Pt(111)/BeAl2O4(100) was studied in ML-r2SCAN+rVV10 with HSE06 band edges, where its Ec − EF at the interface equals 5.93 eV.
Within ML-r2SCAN+rVV10 with HSE06 band edges, Cu3Au(111)/CaSnO3(001) is found to have an Ec − EF at the interface of 0.95 eV.
Within ML-r2SCAN+rVV10 with HSE06 band edges, TiN(001)/BaF2(111) is found to have an Ec − EF at the interface of 1.71 eV.
Within ML-r2SCAN+rVV10 with HSE06 band edges, RuAl(110)/Ti-terminated CaTiO3(010) is found to have an Ec − EF at the interface of 0.48 eV.
Within ML-r2SCAN+rVV10 with HSE06 band edges, Co(0001) on SiC(11−20) (4H structure) is found to have an Ec − EF at the interface of 1.49 eV.
Within ML-r2SCAN+rVV10 with HSE06 band edges, Bi(0001)/Si2N2O(010) is found to have an Ec − EF at the interface of 4.05 eV.
TiN(001)/baddeleyite-type ZrO2(111) was studied in ML-r2SCAN+rVV10 with HSE06 band edges, where its Ec − EF at the interface equals 0.75 eV.
Within ML-r2SCAN+rVV10 with HSE06 band edges, Ru(0001)/SrO(110) is found to have an Ec − EF at the interface of 1.80 eV.
Within ML-r2SCAN+rVV10 with HSE06 band edges, Ir(111) on BAs(110) (zinc blende structure) is found to have an Ec − EF at the interface of 1.51 eV.
Ir(111)/Cu2O(111) was studied in ML-r2SCAN+rVV10 with HSE06 band edges, where its Ec − EF at the interface equals 1.15 eV.
Ag(001)/BaO(001) was studied in ML-r2SCAN+rVV10 with HSE06 band edges, where its Ec − EF at the interface equals 1.80 eV.
CuPd(110)/TeO2(100) was studied in ML-r2SCAN+rVV10 with HSE06 band edges, where its Ec − EF at the interface equals 1.93 eV.
Sb(0001)/Sr-terminated SrZrO3(101) was studied in ML-r2SCAN+rVV10 with HSE06 band edges, where its Ec − EF at the interface equals 3.15 eV.
Sr(111) on BaO-ended BaZrO3(001) (cubic perovskite structure) was studied in ML-r2SCAN+rVV10 with HSE06 band edges, where its Ec − EF at the interface equals 0.34 eV.
Within ML-r2SCAN+rVV10 with HSE06 band edges, Mo(110)/WO3(010) is found to have an Ec − EF at the interface of -0.13 eV.
CuZn(110)/MgTiO3(0001) was studied in ML-r2SCAN+rVV10 with HSE06 band edges, where its Ec − EF at the interface equals 1.99 eV.
Mo(110) on MgCO3(10−14) (calcite structure) was studied in ML-r2SCAN+rVV10 with HSE06 band edges, where its Ec − EF at the interface equals 2.32 eV.
Within ML-r2SCAN+rVV10 with HSE06 band edges, TiN(001)/YVO4(110) is found to have an Ec − EF at the interface of 0.21 eV.
Al(001)/Ca-terminated CaZrO3(010) was studied in ML-r2SCAN+rVV10 with HSE06 band edges, where its Ec − EF at the interface equals 0.98 eV.
Within ML-r2SCAN+rVV10 with HSE06 band edges, Ba(110)/LaScO3(010) is found to have an Ec − EF at the interface of 1.63 eV.
Cd(0001)/SrF2(111) was studied in ML-r2SCAN+rVV10 with HSE06 band edges, where its Ec − EF at the interface equals 3.25 eV.
Within ML-r2SCAN+rVV10 with HSE06 band edges, Bi(0001)/corundum-type In2O3(11−20) is found to have an Ec − EF at the interface of -0.42 eV.
Within ML-r2SCAN+rVV10 with HSE06 band edges, Ni(001)/NaTaO3(120) is found to have an Ec − EF at the interface of 0.36 eV.
Au(001)/SrMoO4(112) was studied in ML-r2SCAN+rVV10 with HSE06 band edges, where its Ec − EF at the interface equals 1.73 eV.
Within ML-r2SCAN+rVV10 with HSE06 band edges, Pd(111)/LiNbO3(11−20) is found to have an Ec − EF at the interface of 1.40 eV.
Within ML-r2SCAN+rVV10 with HSE06 band edges, Ir(111) on SrMoO4(112) (scheelite structure) is found to have an Ec − EF at the interface of 1.56 eV.
Pd(111) on ZnGa2O4(001) (spinel structure) was studied in ML-r2SCAN+rVV10 with HSE06 band edges, where its Ec − EF at the interface equals 1.69 eV.
Ni(111)/TiO2-terminated SrTiO3(001) was studied in ML-r2SCAN+rVV10 with HSE06 band edges, where its Ec − EF at the interface equals 0.40 eV.
Within ML-r2SCAN+rVV10 with HSE06 band edges, In(101) on BeAl2O4(100) (olivine structure) is found to have an Ec − EF at the interface of 4.50 eV.
Cu(111)/KMgF3(110) was studied in ML-r2SCAN+rVV10 with HSE06 band edges, where its Ec − EF at the interface equals 3.55 eV.
Within ML-r2SCAN+rVV10 with HSE06 band edges, NiAl(110) on TiO2(100) (rutile structure) is found to have an Ec − EF at the interface of 0.29 eV.
Within ML-r2SCAN+rVV10 with HSE06 band edges, CoAl(110) on SrHfO3(001) (orthorhombic perovskite structure) is found to have an Ec − EF at the interface of 2.00 eV.